Calculated results with some random noise added

Compound; System; Theory; Remark; Transition level below conduction band (+1/0) [eV]
sinoite (Si₂N₂O); boron on the silicon site adjacent to boron on the silicon site; approximate hybrid DFT (HSE06); "the host may rearrange around B_Si–B_Si(+1); the host may rearrange around B_Si–B_Si(0)"; 5.37